Machine-learning estimates, not calculations

With ML-estimated r2SCAN+rVV10, we obtain for the rutile IrO$_{2}$(110)/h-YInO$_{3}$(10$\bar{1}$0) interface (remark: this method failed a lab check: work of separation) a work of separation (WoS) of 1.95 J/m^2.
Calculations on the orthorhombic BaPdS$_{2}$(010)/rhombohedral MgB$_{9}$N(10$\bar{1}$1) interface with ML-estimated r2SCAN+rVV10 yield a work of separation (WoS) of 1.5 J/m^2.